Source of all values: a machine-learned model estimating the named method's output, not calculations or measurements. Some random noise has been added.

Within surrogate r2SCAN meta-GGA, the segregation energy (energy change on moving the dopant from inside the semiconductor to its most stable interface site) for one Au atom in an interstitial position at the interface of Si(111) with an overlayer of W5Si3 (W5Si3 type) (remark: an idealized interface) comes to -2.17 eV.
Going by surrogate r2SCAN meta-GGA, the best-site segregation energy for amorphous Lu0.8Nb0.2O1.7 on Ge(100) with a single Hf interstitial at the interface (remark: an idealized interface; a learned potential made the glass) should be about -6.1 eV.
We report the surrogate r2SCAN meta-GGA bulk-to-interface transfer energy (dopant energy at the best interface site minus that in the semiconductor) for As at a site normally held by Si at the junction of Pt3Si and SiGe(110) (remark: an idealized interface) as -1.46 eV.
For the NiGa/Si(111) heterointerface hosting Au at an interstitial site (remark: an idealized interface), the interface segregation energy (referenced to the dopant inside the semiconductor, negative if the best interface site attracts it) at the surrogate r2SCAN meta-GGA level of theory is -2.30 eV.
At the surrogate r2SCAN meta-GGA level, the interface segregation energy for a single Se atom replacing Si at the interface of Si(111) with an overlayer of CaGe2 (remark: an idealized interface) is -1.3 eV.
The entry for substitutional Al on the Ge site at an interface site in the Ca5Ge3/Ge(100) stack (remark: an idealized interface) records the surrogate r2SCAN meta-GGA interface segregation energy as about -0.58 eV.
The surrogate r2SCAN meta-GGA data give the segregation energy (dopant energy at the best interface site minus that inside the semiconductor) for the Ru_i defect at the Si(100) face beneath a layer of amorphous Ga0.9Al0.1O1.5 (remark: an idealized interface; a learned potential made the glass) as -0.20 eV.
Note that the surrogate r2SCAN meta-GGA interfacial dopant segregation energy for the Ti_i defect in the interfacial region of HfRu/Si(110) (remark: an idealized interface) is -2.2 eV.
System: an extra B atom between lattice sites at the interface of Si(110) with an overlayer of Yb (remark: an idealized interface); functional: surrogate r2SCAN meta-GGA; best-site segregation energy (interface minus semiconductor interior): -3.3 eV.
This section concerns a substitutional Sb atom at an interface site in the C49-TiSi2/Ge(100) stack (remark: an idealized interface), whose segregation energy (dopant energy at the best interface site minus that inside the semiconductor) in surrogate r2SCAN meta-GGA is -1.3 eV.
Using surrogate r2SCAN meta-GGA, we find that the energy of segregation (dopant at the optimal interface site minus dopant in the semiconductor) for interstitial Pd at the plane of contact between Zn and Ge(100) (remark: an idealized interface) is -2.4 eV.
